Estimates, from a fitted model

Columns: ML-estimated φ [electron volts]; ML-estimated average volume per atom [Å³ per atom]; ML-estimated modulus of compression [GPa]; ML-estimated Debye temperature Θ_D [K]; ML-estimated thermal conductivity κ [W/(m K)]
bismuth selenochloride (BiSeCl), 5.2, 27, 30.0, 149, 1.0
LaPb4, 3.8, 30, 47.0, 130, 18
Tb2.98Ca2.02Ge4, 3.1, 24, 68, 300, 9
Pr0.2Nd0.8, 3.1, 34, 32.0, 155, 10
Sr0.25La0.75MnO3, 4.6, 11.9, 151, 473, 5.2
FePd2, 4.6, 14.1, 180, 316, 70
Rb2SeI6, 5.1, 41, 13.6, 109, 0.46
BaDy2Se4, 4.0, 28, 56, 222, 1.3
Zn3Ta2Rh4, 4.6, 14.5, 203, 344, 39
Sr0.65La0.35Si6, 4.1, 19.4, 83, 467, 12
HoTm, 3.1, 30, 43.5, 187, 11
Sr1.724H2.247F0.2I (P-3m1), 3.7, 22, 29.7, 243, 1.6
ordered Ge0.125Si0.875, 5.0, 20, 92, 553, 33
K2SeI6 (Fm-3m), 5.2, 40, 14.4, 114, 0.50
terbium diselenide (TbSe2), 4.7, 23, 80, 246, 10
PSe4Au, 5.4, 28, 14.9, 136, 2.1
NdAgS2, 5.0, 22, 66, 249, 1.0
Ca0.3La0.7B6, 2.6, 10.1, 171, 809, 53
TiGa2, 4.2, 15.8, 108, 434, 27
La0.89Ca0.11B6, 2.7, 10.3, 171, 759, 77
MnC3S8, 4.9, 24, 12.7, 196, 3.0
Eu3.75Sr1.25Ge4, 2.7, 28, 42.8, 215, 1.2
La0.23Ca0.77B6, 2.6, 10.2, 165, 871, 18
SrCrSeF, 3.6, 19.3, 60, 288, 3.4
YTe2, 4.9, 29, 61, 224, 21
OH6NSnCl3, 4.9, 14.3, 15.3, 221, 0.68
Mn0.7Co0.3PdO2, 5.0, 11.5, 158, 372, 8
TeH6CNCl3, 5.1, 15.2, 10.5, 185, 1.0
Nb0.06Ta0.94B1.92, 4.7, 8.9, 330, 655, 71
Li16.42Ge3.94Si0.06, 3.0, 16.1, 28.4, 418, 1.9
GaBiI6 (C2/m), 5.0, 42, 11.5, 110, 0.44